Estimates for ideal, clean interfaces

Task: estimate the surrogate r2SCAN+rVV10 result for MoSi2 (101) [I4/mmm] on top of ZrS3 (001) [P21/m] (remark: this method failed a lab check: work of separation).
Answer: work of separation (WoS) 0.9 J/m²